Estimates, from a fitted model

# ML-estimated bulk modulus [gigapascals]; ML-estimated volume per atom [Å³]
lutetium hafnium oxide Lu₂Hf₂O₇ 180 12.70
Ni₇Ru₃ intermetallic 230 11.82
Li2MgH8S2O12 (space group P21/c) 35 9.48
cobalt zinc oxide Co₀.₄₁Zn₀.₅₉O 160 10.59
rubidium tin hydride RbSn₂H₉ 9 16.13
Na₀.₅Zr₀.₅ intermetallic (space group Im3̄m, #229) 25 30.1
Ta₂GeS₆ 45 20.7
TaLi₃ intermetallic 37 17.46
potassium manganese ruthenium chloride K₆Mn₄Ru₃Cl₂₃ 19 25.8
titanium boride TiB₄ 240 8.19
iron rhodium oxide FeRhO₃ (space group P2₁/c, #14) 220 10.14
lithium rhenium oxide Li₂ReO₄ 44 11.67
cesium mercury platinum chloride Cs₆Hg₃PtCl₁₄ 13 33.1
SrZn3Ge4O12 150 11.46
Sb₃.₄Te₃.₆Mo₃ 90 23.4
CeHfPtF11 35 14.63
V₀.₄W₀.₆ intermetallic 260 15.01
Ta0.99Re0.01 200 18.06
Sc₂GaFe₃ intermetallic 120 15.16
Re0.22Ir0.78 360 14.08
LiLu2Mn4 (space group Fd-3m) 69 17.75
niobium germanide Nb₃.₇₆Ge₀.₂₄ 180 17.83
Nd2Sr3Fe2As2O5 80 17.35
molybdenum tantalum oxide MoTaO₂ 240 11.94
Sm3Tm3PbS10 75 22.8
Ir0.8V0.2 310 13.94
ScCaPF 75 17.70
CrAs₀.₉₇Y₀.₀₃Se 61 18.96
NbAl₂ intermetallic 140 16.07
cesium phosphide Cs₃P 14 43.2
TbBe₁₂.₃₅Co₀.₆₅ intermetallic 120 9.76
Al₀.₁₇In₀.₈₃O₂H 120 9.67